A fitted model's guesses for possibly hypothetical materials:

Compound & Theory & Remark & Φ$_{Bn}$ [eV] \\
\hline
P63/mmc Ti2AlC(0001) on F-43m InP(110), fit 4 & ML-r²SCAN+rVV10 with HSE06 band edges & this method failed a lab check & 0.25 \\
I4/mcm Hf$_{2}$Ge(112) on top of F$\bar{4}$3m GaAs(110) & ML-r²SCAN+rVV10 with HSE06 band edges & this method failed a lab check & 0.71 \\
C2/m TaSb$_{2}$(001) on top of F$\bar{4}$3m ZnSe(110) & ML-r²SCAN+rVV10 with HSE06 band edges & this method failed a lab check & 0.79 \\
F-43m NiMnSb(100) on Pm-3m KMgF3(100) & ML-r²SCAN+rVV10 with HSE06 band edges & this method failed a lab check & 3.57 \\
P$\bar{6}$m2 MoC(10$\bar{1}$0) on top of R$\bar{3}$c TeO$_{3}$(10$\bar{1}$1) & ML-r²SCAN+rVV10 with HSE06 band edges & this method failed a lab check & -0.14 \\
P6$_{3}$/mmc TaS$_{2}$(0001) on top of P6$_{3}$/mmc WSe$_{2}$(0001) & ML-r²SCAN+rVV10 with HSE06 band edges & this method failed a lab check & 1.45 \\
I4/mcm CuAl2(101) on R3m GeTe(11-20) & ML-r²SCAN+rVV10 with HSE06 band edges & this method failed a lab check & 0.54 \\
P$\bar{6}$m2 TaN(10$\bar{1}$1) on top of I4$_{1}$22 CdAs$_{2}$(100), fit 3 & ML-r²SCAN+rVV10 with HSE06 band edges & this method failed a lab check & 0.09 \\
Fm-3m Pd(100) on Fm-3m HoN(100) & ML-r²SCAN+rVV10 with HSE06 band edges & this method failed a lab check; 4f levels left out & 0.21 \\
Pnma CoB(110) on P-3m1 BaMg2P2(10-11), fit 3 & ML-r²SCAN+rVV10 with HSE06 band edges & this method failed a lab check & 0.49 \\
Fm$\bar{3}$m VN(100) on top of Pm$\bar{3}$m LaAlO$_{3}$(110) & ML-r²SCAN+rVV10 with HSE06 band edges & this method failed a lab check & 0.82 \\
Fd$\bar{3}$m MgCu$_{2}$(110) on top of P3$_{2}$21 SiO$_{2}$(10$\bar{1}$0) & ML-r²SCAN+rVV10 with HSE06 band edges & this method failed a lab check & 3.18 \\
Fm$\bar{3}$m TbAs(100) on top of I4/m Ga$_{2}$Te$_{5}$(121) & ML-r²SCAN+rVV10 with HSE06 band edges & this method failed a lab check; 4f levels left out & 0.66 \\
Pmmn Ag3Sn(001) on F-43m CdSe(110) & ML-r²SCAN+rVV10 with HSE06 band edges & this method failed a lab check & 0.10 \\
Fd$\bar{3}$m LiGa(100) on top of P4$_{2}$/mnm ZnSb$_{2}$O$_{6}$(100) & ML-r²SCAN+rVV10 with HSE06 band edges & this method failed a lab check & -0.46 \\
Pnma TiSi(001) on top of P4$_{2}$/nmc HfO$_{2}$(100), fit 3 & ML-r²SCAN+rVV10 with HSE06 band edges & this method failed a lab check & 1.98 \\